# Values estimated by a neural network

LiAgMnCl4 (space group Imma) | ML-r²SCAN+U+rVV10 (remark: without LO-TO splitting) | highest phonon wavenumber at q = 0 (without LO–TO splitting): 335 1/cm
La(111) (Fm-3m)/Ga7Te10(01-12) (R32) | ML-r²SCAN+rVV10 with HSE06 band edges (remark: this method failed a lab check) | φ_Bn: 0.62 eV
Mg6Co2O9 (space group P-31m), (0001) surface | ML-r²SCAN | ionization energy: 4.88 eV
MnS2 (manganese disulfide) (space group Pa-3), (100) surface, from the bulk band edges | ML-r²SCAN | ionization energy: 5.07 eV
Zr3CdSb8 (space group R-3) | ML-HSEsol (remark: without LO-TO splitting) | highest phonon wavenumber at q = 0 (without LO–TO splitting): 211 1/cm
InAs0.6875P0.3125/AlP0.375Sb0.625 interface on a (001) InAs0.1875P0.8125 substrate | ML-HSE06+SOC (remark: this method failed a lab check) | barrier height for electrons going from the first layer to the second layer: 0.80 eV
Ca2BeN2 (space group I4/mmm), (211) surface, from the bulk band edges | ML-r²SCAN | ionization energy: 2.67 eV
CaZn7InGa3 (space group Pm) | ML-r²SCAN | plasma frequency: 5.40 eV
Zn2NCl (space group Pnma) | ML-r²SCAN | hole effective mass m_h*: 1.41 m_e
Sr2Ta2O7(010) (Cmcm) deposited on PbZrO3(011) (Pbam) | ML-r²SCAN+rVV10 with HSE06 band edges | barrier height for holes going from the film to the substrate: -1.44 eV
Sn(100) on an anti-anatase-structured Mo2N(100) substrate | ML-r²SCAN+rVV10 (remark: this method failed a lab check) | reversible work per unit area to separate the interface into two free surfaces: 2.14 J/m2
W8AuRh (space group P4/mmm) | ML-r²SCAN+rVV10 | formation energy per atom: 0.06 eV atom⁻¹
Al0.4375Ga0.5625As0.75P0.25/GaP0.6875Sb0.3125 interface on a (001) InP substrate | ML-HSE06+SOC (remark: this method failed a lab check) | barrier height for electrons going from the first layer to the second layer: -0.05 eV
CsLiFeAs2O7 (space group Pmc2_1), (100) surface | ML-r²SCAN | γ_surf: 0.44 J/m2
Al0.1875Ga0.8125As0.875P0.125/Al0.8125Ga0.1875P on GaP(001) | ML-HSE06+SOC (remark: this method failed a lab check) | barrier height for holes going from the first layer to the second layer: 1.03 eV
crystalline W3TiC4 on amorphous ZrO2 | ML-r²SCAN (remark: a learned potential made the glass) | unrelaxed W_ad: 1.69 J/m2
Zn3W gate on a-SiO2 | ML-r²SCAN (remark: a learned potential made the glass; this method failed a lab check) | effective metal work function: 3.99 eV
SnRu gate on a-HfO2 | ML-r²SCAN (remark: a learned potential made the glass) | unrelaxed W_ad: 0.33 J/m2
ZrNi2Pt (space group P4/mmm), (100) surface | ML-r²SCAN | workfunction: 4.34 eV
Ga3AsO7 (space group C222_1) | ML-r²SCAN | ε_∞: 4.03
K2IF (space group P4/nmm), K monovacancy | ML-HSE (remark: further charges may be stable) | ε(+1/0) − E_v: 0.39 eV
Pd5Au7 (space group Imm2), (013) surface | ML-r²SCAN | workfunction: 5.25 eV
Fddd Sc2S3(001) on Ia-3 In2O3(110) | ML-r²SCAN+rVV10 (remark: this method failed a lab check) | work per unit area to separate the interface into two free surfaces: 1.53 J/m2
amorphous Si25In32Te43 | ML-r²SCAN+rVV10 (remark: a learned potential made the glass) | mass density: 5.21 g/cm3